# Properties predicted by machine learning for known or invented materials (not first-principles results)

orthorhombic MgB₄(101)/tetragonal AgAlSe₂(101) heterointerface | ML-r²SCAN+rVV10 with HSE06 band edges | VBM of MgB₄ relative to AgAlSe₂ 1.73 eV